These calculated values have been blurred a little, so none is exact.

According to approximate r2SCAN+rVV10 with HSE06 band edges, the VBO (AgSbF$_6$ relative to AlN) for Ia-3 AgSbF6(100) on P63mc AlN(10-10) equals -2.60 eV.
In this work, the max. E$_{TS}$ over solute jumps for vacancy-mediated Li diffusion on the Mg sublattice in rock-salt MgO (Fm-3m, 3- charge state) (remark: The guest and the vacancy have formal charges of one sign, so they may repel, and be kept together only by the definition) at the approximate r²SCAN level is 1.00 eV.
Using approximate r²SCAN, we find that the lowest energy found at a separation of 5.91 Å relative to the nearest-neighbor pair (charge state -2) for the Be$_\text{In}$–Be$_\text{In}$ complex in cubic InP (F-43m) is -0.27 eV.
The approximate r2SCAN (Ansatz, on VASP's structure, k points: 4) value of the ΔSBH for electrons for B_Si at the a-Ti$_{0.50}$Si$_{0.50}$/Si contact (plane 2, site 1, 4 Si neighbours, sample 14) is about 0.1 eV.
The metastable trap level E$_t$ − E$_v$ (+1/+2) obtained with approximate HSE06 for the P$_\text{Si}$–V$_\text{O}$ complex in O$_4$SiZr (I4$_1$/amd) is 2.0 eV.
Approximate r²SCAN trap level E$_t$ − E$_v$ (-3/0) for the Na$_\text{Sr}$–V$_\text{Sr}$ complex in tetragonal O$_3$SrTi (remark: sensitive to the host's soft mode; the perfect host can distort, which the reference lacks; the host may rearrange around Na_Sr–v_Sr(0)): about 0.28 eV.
For diffusion of interstitial W in anatase O$_2$Ti (I4$_1$/amd, 4+ charge state), the approximate HSE06 migration barrier for 3D diffusion is about 2.27 eV.
For the metastable trap level E$_t$ − E$_v$ (+4/+5) of the C$_\text{O}$–Sn$_\text{Hf}$ complex in monoclinic HfO$_2$ (P2$_1$/c), approximate r²SCAN yields about -0.21 eV.
Checked the approximate HSE06 pairing energy (isolated defects minus complex) for neutral pair from neutral constituents for the C$_\text{Si}$–O$_\text{N}$ complex in beta-N$_4$Si$_3$ (P6$_3$/m) (remark: the host may rearrange around O_N(0)) and got about 2.2 eV.
Within the approximate PBE0 approximation, the trap level E$_t$ − E$_v$ (-2/0) for La on Zr's site next to N on O's site in HfZrO4 (Pc, an ordered alloy) takes the value 2.68 eV.
The approximate HSE06 number for the pairing energy (isolated defects minus complex) for Fermi level in the middle of the gap of Ca on Ga's site next to Zn on Ga's site in wurtzite GaN (P63mc) is -0.33 eV.
For Y migration by the vacancy mechanism in SnO2 (P42/mnm, rutile, on Sn's site, paired with a vacancy of Sn, charge -5) (remark: r2SCAN's barrier changed by -0.40 eV from the smaller supercell to the larger, so it may not be converged in the cell's size; The guest and the vacancy have formal charges of one sign, so they may repel, and be kept together only by the definition), the max. E$_{TS}$ over solute jumps at the approximate HSE06 level of theory is 2.09 eV.
The approximate r2SCAN+rVV10 value of the energy per unit area to separate the interface into unrelaxed slabs for Ti$_3$C$_2$Cl$_2$/monolayer molybdenum diselenide is about 0.68 J m⁻².
Applied to the Si/Si$_{0.75}$Ge$_{0.25}$(001) heterostructure with B replacing an interfacial Ge or Si atom (1.66×10¹⁴/cm²) (remark: the alloy is an ordered stand-in), approximate r²SCAN gives the segregation energy relative to bulk silicon as -0.04 eV.
Entry for diffusion of interstitial Zr in polar orthorhombic HfO$_2$ (Pca2$_1$, 2+ charge state, unpaired electrons: 2) (remark: The search reached its limit of time before it had tried every likely hop, so a lower path is likelier than usual; r2SCAN's barrier changed by +0.51 eV from the smaller supercell to the larger, so it may not be converged in the cell's size; If the spin changes on the way, to 0 unpaired electrons, the barrier in r2SCAN could be as low as 2.00 eV; If the spin changes on the way, to 0 unpaired electrons, the barrier in HSE06 could be as low as 2.05 eV): approximate HSE06 energy barrier for migration within the (0 1 0) plane = 2.9 eV.
Here the max. E$_{TS}$ over solute jumps for Pd migration by the vacancy mechanism in Ti (P63/mmc, hcp, on Ti's site, paired with a vacancy of Ti) is given by approximate r²SCAN as about 1.1 eV.
Approximate r2SCAN+rVV10 with HSE06 band edges | RbHoSe$_2$(0001) [R-3m] on top of tungsten diselenide (0001) [P6$_3$/mmc] (remark: 4f levels left out) | CBO (RbHoSe$_2$ relative to WSe$_2$) | 2.46 eV
For the pairing energy (isolated defects minus complex) for neutral pair from neutral constituents for the B$_\text{Si}$–C$_\text{Si}$ complex in 3C-CSi (F-43m), the approximate HSE06 value is 0.7 eV.
